La2Al7RuRh5Au (space group Immm) was studied in ML-r2SCAN, where its predicted energy gap equals 0.0 eV.